Machine-learning estimates, not calculations

ML-r²SCAN+rVV10 run on hexagonal Lu(10-11)/orthorhombic Cu₃Sn(100) finished: W_sep = 2.9 J/m^2